Formula, Space group, Case, Method, Result
cubic GaCu2Mg, "Fm-3m, #225", -, ML-r2SCAN meta-GGA, lattice vibrational free energy at 200 K 4.9 meV per atom
monoclinic Sn3SeTe3, "Cm, #8", -, ML-r2SCAN+rVV10, real permittivity ε′ at 633 nm 11.1
orthorhombic Ac4PtTe3, "Cmmm, #65", "neutral actinium vacancy, Ac-rich chemical potentials", ML-r2SCAN+rVV10, change in total magnetic moment -0.01 μB
Ba2GeTe3, P-3m1, -, ML-r2SCAN+rVV10, 44 component of the elastic stiffness tensor in Voigt notation 21.9 GPa